Machine-learning estimates, not calculations

According to ML-predicted r2SCAN+rVV10, C2 Ni5Ge3(100) on P6/mmm HfB2(10-11) has a work of separation W_sep of 4.34 J/m^2.